Estimated by a model fitted to DFT

According to ML-r²SCAN+rVV10, orthorhombic InS(100) deposited on cubic RbAu(110) has a work of separation of 0.61 J/m².
According to ML-r²SCAN+rVV10, I4/mcm Mo5Si3(110) on P6222 NbSi2(0001) has a work of separation of 4.25 J/m².
At the ML-r²SCAN+rVV10 level, Be(0001) on C(001) (diamond structure) (remark: this method failed its lab check) shows a work of separation of 2.96 J/m².
At the ML-r²SCAN+rVV10 level, cubic Pd3Sn(100) deposited on trigonal MgAl2C2(0001) (remark: this method failed a lab check: work of separation) shows a work of separation of 3.02 J/m².